Rough figures, taken from calculations and perturbed at random

* α-Al2O3, Mg on Al's site: approximate HSE06 depth of the 0/-1 level below the CBM 6.97 eV
* HfO2 in Pca21, vacancy on the O sublattice as a nearest neighbour of the V_Hf defect: approximate HSE06 ε(-2/-3) − E_V 5.34 eV